Machine-learning estimates, not calculations

1. diamond cubic Si in Fd-3m, (H<sub>i</sub>–Li<sub>i</sub>) defect complex: ML-HSE06 (remark: shallow levels aren't counted) transition level above valence band (+2/0) 0.09 eV
2. hexagonal La2O3 in P-3m1, Ga on La's site next to Zr on La's site: ML-estimated HSE06 binding energy (positive if they attract) (between neutral defects) 0.38 eV
3. monoclinic InGaZnO<sub>4</sub> in P2/m, (Li<sub>Ga</sub>–Na<sub>Ga</sub>) defect complex, an ordered alloy: ML-HSE06 binding energy (positive if they attract) (Fermi level at the valence band's top) 1.28 eV
4. α-Al<sub>2</sub>O<sub>3</sub> in R-3c, (Nb<sub>Al</sub>–V<sub>Al</sub>) defect complex: ML-predicted HSE06 binding energy (positive if they attract) (Nb_Al(+2) + v_Al(+1) → Nb_Al–v_Al(+3)) -0.08 eV
5. wurtzite ZnO in P63mc, P on O's site next to Ti on Zn's site: estimated HSE06 binding energy (positive if they attract) (between neutral defects) 2.3 eV
6. zinc-blende SiGe in F-43m, Ca on Ge's site next to Ga on Ge's site, an ordered alloy: estimated HSE06 (remark: shallow levels aren't counted) transition level above valence band (-1/-2) 0.76 eV
7. monoclinic ZrO2 in P21/c, interstitial C next to interstitial Fe: estimated HSE06 binding energy (positive if they attract) (C_i(+4) + Fe_i(+2) → C_i–Fe_i(+6)) -0.91 eV
8. CuAu-I ordered InGaAs2 in P-4m2, Nb on In's site next to P on Ga's site, an ordered alloy: ML-predicted HSE06 binding energy (positive if they attract) (Nb_In(0) + P_Ga(0) → Nb_In–P_Ga(0)) 0.26 eV
9. cubic MgO in Fm-3m, (Mn<sub>Mg</sub>–Ti<sub>Mg</sub>) defect complex: estimated HSE06 binding energy (positive if they attract) (Fermi level at mid-gap) 0.25 eV
10. cubic Y2O3 in Ia-3, N on O's site next to interstitial K: estimated HSE06 (remark: shallow levels aren't counted) transition level below conduction band (+5/+3) 4.59 eV
11. 4H-SiC, interstitial arsenic (As<sub>i</sub>) diffusion, q=+1: ML-estimated r²SCAN migration barrier 2.44 eV
12. wurtzite AlN in P63mc, Mg on Al's site next to interstitial C: surrogate HSE06 binding energy (positive if they attract) (between neutral defects) 2.77 eV
13. zinc blende InP, interstitial nickel (Ni<sub>i</sub>) diffusion, q=+2: ML-predicted r²SCAN migration barrier 0.96 eV
14. β-Ga<sub>2</sub>O<sub>3</sub>, migration of the Te<sub>O</sub>–V<sub>O</sub> pair, q=0: ML-r²SCAN migration barrier 3.67 eV
15. HfO2 in Pca21, In on Hf's site next to Ti on Hf's site: ML-predicted HSE06 (remark: shallow levels aren't counted) transition level above valence band (-1/-2) 3.95 eV
16. cubic In<sub>2</sub>O<sub>3</sub>, (H<sub>i</sub>–N<sub>i</sub>) defect complex: ML-estimated HSE06 binding energy (positive if they attract) (H_i(+1) + N_i(+1) → H_i–N_i(+2)) 0.08 eV
17. beta-Si3N4 in P63/m, Al on Si's site next to Sr on Si's site: surrogate HSE06 binding energy (positive if they attract) (between neutral defects) 0.93 eV
18. rutile GeO<sub>2</sub> in P4<sub>2</sub>/mnm, (Sn<sub>Ge</sub>–H<sub>i</sub>) defect complex: estimated HSE06 binding energy (positive if they attract) (between neutral defects) 0.01 eV
19. monoclinic HfZrO<sub>4</sub> in Pc, (Sr<sub>Hf</sub>–Ti<sub>Hf</sub>) defect complex, an ordered alloy: ML-estimated HSE06 binding energy (positive if they attract) (Sr_Hf(-2) + Ti_Hf(-2) → Sr_Hf–Ti_Hf(-4)) -0.52 eV
20. zinc blende CdTe, (Br<sub>Te</sub>–K<sub>i</sub>) defect complex: ML-HSE06 (remark: shallow levels aren't counted) transition level above valence band (+2/0) 1.42 eV
21. tetragonal SrTiO3 in I4/mcm, N on O's site next to interstitial K: ML-HSE06 binding energy (positive if they attract) (N_O(+2) + K_i(+1) → N_O–K_i(+3)) -0.06 eV
22. zinc blende ZnTe, migration of the Sc<sub>Zn</sub>–V<sub>Zn</sub> pair, q=-1: surrogate r²SCAN migration barrier 1.38 eV
23. α-quartz SiO2 in P3221, Ga on Si's site next to Nb on Si's site: ML-estimated HSE06 binding energy (positive if they attract) (Ga_Si(0) + Nb_Si(+1) → Ga_Si–Nb_Si(+1)) 0.4 eV
24. cuprite Cu<sub>2</sub>O, interstitial chromium (Cr<sub>i</sub>) diffusion, q=+3: ML-estimated HSE06 migration barrier 0.78 eV
25. fluorite-type CaF<sub>2</sub>, migration of the Se<sub>F</sub>–V<sub>F</sub> pair, q=+2: ML-predicted HSE06 migration barrier 2.05 eV
26. zinc blende AlAs, interstitial tungsten (W<sub>i</sub>) diffusion, q=+2: ML-estimated r²SCAN migration barrier 1.47 eV
27. hexagonal BN, (Ga<sub>N</sub>–Fe<sub>i</sub>) defect complex: ML-estimated HSE06 binding energy (positive if they attract) (Ga_N(+1) + Fe_i(+1) → Ga_N–Fe_i(+2)) 1.3 eV
28. 2H-WSe<sub>2</sub>, (Mo<sub>W</sub>–Sc<sub>W</sub>) defect complex: ML-estimated HSE06 binding energy (positive if they attract) (Mo_W(0) + Sc_W(0) → Mo_W–Sc_W(0)) 0.02 eV
29. GaAs in F-43m, C migration by the vacancy mechanism, zinc-blende, on Ga's site, paired with a vacancy of Ga, charge -2: ML-estimated HSE06 migration barrier 2.78 eV
30. rutile SnO<sub>2</sub>, interstitial sulfur (S<sub>i</sub>) diffusion, q=-2: surrogate r²SCAN migration barrier 0.47 eV
31. tetragonal ZrSiO<sub>4</sub> in I4<sub>1</sub>/amd, (C<sub>Si</sub>–Cu<sub>i</sub>) defect complex: ML-HSE06 binding energy (positive if they attract) (Fermi level at mid-gap) 0.91 eV
32. zircon-type HfSiO<sub>4</sub>, (La<sub>Hf</sub>–Ni<sub>i</sub>) defect complex: surrogate HSE06 binding energy (positive if they attract) (La_Hf(-1) + Ni_i(0) → La_Hf–Ni_i(-1)) 0.24 eV